# Approximate values from a learned model for possibly hypothetical materials

ML-r²SCAN run on NbW₄Rh₅ [P4/mmm] finished: ħω_p,min = 5.95 eV
ML-r²SCAN run on Ca₂NiCuP₂ [P6̄m2] finished: ħω_p,min = 0.48 eV
ML-r²SCAN run on Ba5Sr3Ca10Ga6 [Pmn21] finished: ħω_p,min = 0.69 eV
ML-r²SCAN run on MgIn₂Al₃ [P6̄m2] finished: ħω_p,min = 8.30 eV
ML-r²SCAN run on InPd7Cu4 [P-1] finished: ħω_p,min = 4.43 eV
ML-r²SCAN run on NbCoPt6 [C2/m] finished: ħω_p,min = 3.28 eV
ML-r²SCAN+rVV10 run on Ba₂GaBi₅ [I4mm] finished: ħω_p,min = 3.07 eV
ML-r²SCAN run on ScPd₅Al₇ [Imm2] finished: ħω_p,min = 2.47 eV
ML-r²SCAN run on Ca₂La₁₀Ti₆V₃Sn₃ [Pmmm] finished: ħω_p,min = 1.08 eV
ML-r²SCAN run on Ca₃Ta₃CuN₈ [R3̄m] finished: ħω_p,min = 0.98 eV
ML-r²SCAN run on Ca₂CoPdN [P4/mmm] finished: ħω_p,min = 1.16 eV
ML-r²SCAN run on Nb₃V₂Mo₂ [C2/m] finished: ħω_p,min = 4.81 eV
ML-r²SCAN run on Y₁₂GaSnGeTe [Cm] finished: ħω_p,min = 1.15 eV
ML-r²SCAN run on Y5Mg2In4Rh4 [C2/m] finished: ħω_p,min = 2.23 eV
ML-r²SCAN run on La₄Au₃Ga [Pmm2] finished: ħω_p,min = 2.12 eV
ML-r²SCAN run on Sn₂PIr₂Rh₄ [P2₁] finished: ħω_p,min = 2.01 eV
ML-r²SCAN run on Y₂FeRhAl₄ [Amm2] finished: ħω_p,min = 2.21 eV
ML-r²SCAN run on Sr₃Ca₃Ag₄ [Amm2] finished: ħω_p,min = 2.89 eV
ML-r²SCAN run on Cr₁₀Ge₄MoW [Pmma] finished: ħω_p,min = 1.85 eV
ML-r²SCAN run on Ta4WMo5 [P4/mmm] finished: ħω_p,min = 6.66 eV
ML-r²SCAN run on NbMoSn₄ [I4/mcm] finished: ħω_p,min = 2.83 eV
ML-r²SCAN run on BaAl₂Ni₅Mo₂Pt₆ [Cmcm] finished: ħω_p,min = 1.59 eV
ML-r²SCAN+rVV10 run on Dy₆FeS₂ [Pbam] finished: ħω_p,min = 1.24 eV
ML-r²SCAN run on LaAu₉Zn₃ [Pm] finished: ħω_p,min = 4.01 eV